1L ZrNCl/VTe$_2$ interface; ML-r2SCAN+rVV10; unrelaxed work of separation W$_{sep}$: 0.2 J/m^2
1L WSe$_2$/TaN(100) interface; ML-r2SCAN+rVV10; unrelaxed work of separation W$_{sep}$: 1.1 J/m^2
1L InSe/PdTe$_2$ interface; ML-r2SCAN+rVV10; unrelaxed work of separation W$_{sep}$: 0.3 J/m^2
monolayer ZrS2 on Pd(111); ML-r2SCAN+rVV10; unrelaxed work of separation W$_{sep}$: 1.6 J/m^2
1L GeS/TiSe$_2$ interface; ML-r2SCAN+rVV10; unrelaxed work of separation W$_{sep}$: 0.3 J/m^2
monolayer ZrNCl on Sn(100); ML-r2SCAN+rVV10; unrelaxed work of separation W$_{sep}$: 0.3 J/m^2
monolayer SnSe on HfTe2; ML-r2SCAN+rVV10; unrelaxed work of separation W$_{sep}$: 0.3 J/m^2
1L α-In$_2$Se$_3$ (octahedral In down)/Ir(110) interface; ML-r2SCAN+rVV10; unrelaxed work of separation W$_{sep}$: 2.5 J/m^2
1L Sb$_2$Te$_3$/Ni(100) interface; ML-r2SCAN+rVV10; unrelaxed work of separation W$_{sep}$: 2.7 J/m^2
1L TiS$_3$/Cu$_3$Au(111) interface; ML-r2SCAN+rVV10; unrelaxed work of separation W$_{sep}$: 1.0 J/m^2
1L WS$_2$/Rh(111) interface; ML-r2SCAN+rVV10; unrelaxed work of separation W$_{sep}$: 1.4 J/m^2
1L MoSe$_2$/VN(100) interface; ML-r2SCAN+rVV10; unrelaxed work of separation W$_{sep}$: 0.6 J/m^2
1L GaTe/PdTe$_2$ interface; ML-r2SCAN+rVV10; unrelaxed work of separation W$_{sep}$: 0.3 J/m^2
monolayer ZrSe2 on Fe(110); ML-r2SCAN+rVV10; unrelaxed work of separation W$_{sep}$: 1.6 J/m^2
1L BiOI/PtTe interface; ML-r2SCAN+rVV10; unrelaxed work of separation W$_{sep}$: 0.2 J/m^2
1L SnS$_2$/RhTe$_2$ interface; ML-r2SCAN+rVV10; unrelaxed work of separation W$_{sep}$: 0.3 J/m^2